Rough figures, taken from calculations and perturbed at random

approximate HSE06 gives C substituting for O and the Ga-on-Al substitution side by side in α-Al2O3 a -1/-2 thermodynamic level (from VBM) of 5.51 eV.